According to ML-HSEsol, Be2CdSnPN5 [No. 2] has a static dielectric constant of 11.4.

At the ML-r²SCAN and r²SCAN+rVV10 level, BaSr5As4 [P-3m1] shows a static dielectric constant of 17.7.

According to ML-r²SCAN+U, with HSE06's ε∞, C17H20O [No. 9] has a static dielectric constant of 3.62.

According to ML-DFT-r2SCAN, yttrium scandium copper oxide (Y3Sc2CuO8) [No. 58] has a static dielectric constant of 18.8.

According to ML-r²SCANh, In2TeS4 [P42/mcm] has a static dielectric constant of 14.7.

At the ML-r²SCAN and HSE06 level, Gd(SO4)Br [No. 14] shows a static dielectric constant of 10.7.

According to ML-DFT-r2SCAN, DyHO [P4/nmm] has a static dielectric constant of 13.9.

According to ML-DFT-r2SCAN, NH4Al(BH4)4 [Fddd] has a static dielectric constant of 4.39.

At the ML-r²SCAN+U and HSE06 level, Co3Pa(BO3)4 [No. 5] shows a static dielectric constant of 11.6.

According to ML-r²SCAN and r²SCAN+rVV10, Ba2Na2HgTe2Se3 [No. 122] has a static dielectric constant of 15.3.

According to ML-DFT-r2SCAN, Ag3GaSiO5 [No. 164] has a static dielectric constant of 11.6.

According to ML-DFT-r2SCAN, lithium tetrafluoroaurate (LiAuF4) [No. 140] has a static dielectric constant of 5.60.